K2MgHF3 (No. 71) by ML-DFT-r2SCAN -> hole mass 2.52 m_e
NdBiAl2O6 (No. 44), Va_O⁰ center, O-rich by ML-DFT-r2SCAN -> formation energy 5.42 eV
La2MgCu4Ga3 (No. 115) by ML-DFT-r2SCAN -> bulk modulus 82 GPa
MgCl2(0001) on a PbCl2(100) substrate by ML-r²SCAN+rVV10 with HSE06 band edges -> valence offset (film less substrate) -0.69 eV